Calculated results with some random noise added

- crystalline InGaZnO4, with Ga and Zn ordered in rows, complex of Sn substituting for In and a V_In vacancy: approximate HSE06 (remark: the host may rearrange around Sn_In–v_In(+1)) energy of the +1/-1 transition above the valence band top 0.78 eV
- bixbyite In2O3, W occupying one In site and a single C atom replacing O side by side: approximate HSE06 (remark: C_O–W_In(+6) has rearranged away from the named sites; the host may rearrange around C_O–W_In(+6); C_O–W_In(+6) may not be converged; C_O–W_In(+5) has rearranged away from the named sites; the host may rearrange around C_O–W_In(+5); C_O–W_In(+5) may not be converged; a level of C_O–W_In may be missing) +6/+5 ionization level above the VBM 1.08 eV